# Machine-learning estimates for possibly hypothetical materials

monoclinic CsLiOsO3 (#11) by ML-r2SCAN shifted to the HSE06 gap → photon energy at which the direct absorption coefficient reaches 10 μm⁻¹ 2.84 eV
monoclinic MgCr2GeF14 (#15) by ML-r2SCAN+rVV10 shifted to the HSE06 gap → photon energy at which the direct absorption coefficient reaches 10 μm⁻¹ 4.32 eV
tetragonal AcSbON2 (#99) by ML-r2SCAN shifted to the HSE06 gap → photon energy at which the direct absorption coefficient reaches 10 μm⁻¹ 2.99 eV
monoclinic CdPu(PO4)2 (#12) by ML-r2SCAN shifted to the HSE06 gap → photon energy at which the direct absorption coefficient reaches 10 μm⁻¹ 4.59 eV
K3Li6NiIrO8 (R-3) by ML-r2SCAN shifted to the HSE06 gap → photon energy at which the direct absorption coefficient reaches 10 μm⁻¹ 1.83 eV
Al3In3Ga6As8P4 (P-43m) by ML-r2SCAN shifted to the HSE06 gap → photon energy at which the direct absorption coefficient reaches 10 μm⁻¹ 2.83 eV
monoclinic Mg3Al4MoAs6O27 (#4) by ML-r2SCAN+U shifted to the HSE06 gap → photon energy at which the direct absorption coefficient reaches 10 μm⁻¹ 5.40 eV
monoclinic Pb2ZnO2Cl2 (#12) by ML-r2SCAN+rVV10 shifted to the HSE06 gap → photon energy at which the direct absorption coefficient reaches 10 μm⁻¹ 4.45 eV
TaOF3 (Aem2) by ML-r2SCAN+rVV10 shifted to the HSE06 gap → photon energy at which the direct absorption coefficient reaches 10 μm⁻¹ 5.82 eV
orthorhombic MgSbTe3 (#19) by ML-r2SCAN+rVV10 shifted to the HSE06 gap → photon energy at which the direct absorption coefficient reaches 10 μm⁻¹ 1.31 eV
monoclinic YZnB5O10 (#14) by ML-r2SCAN shifted to the HSE06 gap → photon energy at which the direct absorption coefficient reaches 10 μm⁻¹ 8.21 eV
monoclinic Rb2YAgI4Cl2 (#14) by ML-r2SCAN+rVV10 shifted to the HSE06 gap → photon energy at which the direct absorption coefficient reaches 10 μm⁻¹ 4.50 eV